Formula, Symmetry, Method, Result
AuRu2Sc8, Imm2, ML-DFT (r2SCAN), reflectance at 450 nm 49.2 %
Mn5Pd3, I4/mmm, ML-DFT (r2SCAN), mean imaginary part of the interband dielectric function from 800 to 2500 nm 31.3
Ag5Ga2Zn5, C2/m, ML-DFT (r2SCAN), characteristic Debye temperature Θ 221 K
Ag7La2, Cmcm, ML-DFT (r2SCAN), plasma frequency along the direction where it is highest 3.30 eV
Cu3MoNi8Pt4, Pmma, ML-DFT (r2SCAN), "ε″ (interband, 1.5 eV) 45.2"
C6H6S4O8, P-1, ML-r2SCAN+rVV10, estimated minimum direct band gap 3.32 eV
SbSi2Sn2Te5, P-4, ML-r2SCAN+rVV10, "ε″ (interband, 5 eV) 6.03"
Bi3O12ScW2, C2/c, ML-r2SCAN shifted to the HSE06 gap, energy at which direct absorption first reaches 1 per micrometre 4.21 eV